Please note that all values here are machine-learned estimates of the indicated method's results, not actual calculations or measurements. Some random noise has been added.

The vacancy-dopant cluster binding energy (amount by which the neutral cluster lies below all its isolated neutral parts) for a complex of one vacancy and one Mg and two Ga on adjoining lattice sites in Si, according to estimated DFT-HSE06, is about 5.2 eV.
The estimated DFT-HSE06 prediction for the binding energy of the complex for neutral defects (energy released on pairing) of an arsenic–beryllium defect pair (As_{Si}–Be_{Si}) in Si-I is 2.1 eV.
The value we adopt for the estimated DFT-HSE06 binding energy of the complex (> 0 is attractive) for neutral pair from neutral constituents of the Zr–Zr complex (Zr_{Ge}–Zr_{Ge}) in Ge is 2.42 eV.
[estimated DFT-HSE06] The binding energy (positive if they attract) (between neutral defects) for a fluorine interstitial next to a vanadium interstitial in Si is about 0.79 eV.
The entry for an extra zirconium atom between lattice sites at the Si (110) face beneath a layer of Mo3Ge (remark: an idealized interface) records the estimated DFT-r2SCAN interfacial segregation energy (energy at the preferred interface site, taking the semiconductor interior as zero) as -2.59 eV.
System: the complex formed by a cobalt interstitial and a tungsten monovacancy (Coᵢ–V_W) in tungstenite (WS₂) (No. 194); functional: estimated DFT-HSE06; complex binding energy (energy cost of separating the pair) for neutral defects: 3.65 eV.
In estimated DFT-HSE06, the complex binding energy (isolated defects minus complex) for neutral defects associated with Bi on P's site next to interstitial O in zinc-blende InP (F-43m) is about 0.33 eV.
Note that the estimated DFT-HSE06 E<sub>b</sub> (neutral pair from neutral constituents, positive means attraction) for H<sub>Ge</sub>-Sc<sub>i</sub> in zinc blende Si<sub>0.5</sub>Ge<sub>0.5</sub> (F-43m, no. 216, ordered alloy structure) is 2.7 eV.
This section concerns In_Al-Cr_i in zincblende AlAs (F-43m), whose pairing energy (energy released on pairing) for neutral defects in estimated DFT-HSE06 is 0.3 eV.
The estimated DFT-r2SCAN data give the impurity-modified work of separation for a layer of Re (0001) on a substrate of AlN (11-20) with 10.0 atoms of carbon per square nanometre sandwiched between them (remark: not checked against measurements) as 2.2 J/m².
Going by estimated DFT-HSE06, the trapping energy (energy released when the neutral cluster binds one more neutral interstitial) for an interstitial hafnium atom added to a vacant site bordered by two B in substitutional positions in diamond cubic Si (Fd-3m) should be about 4.75 eV.
